formula	case	functional	ΔE_f without atomic relaxation [eV]
krieselite (Al2F2GeO4)	neutral Vac_O, oxygen-rich environment	ML-r2SCAN meta-GGA	6.0